Output of a DFT surrogate (not calculations):

We ran ML-r2SCAN with HSE06's shift on amorphous Zr70Si14Hf12La4 oxynitride with 38% N (remark: a learned potential made the glass; this method failed a lab check) and found that its estimated Tauc gap is 3.40 eV.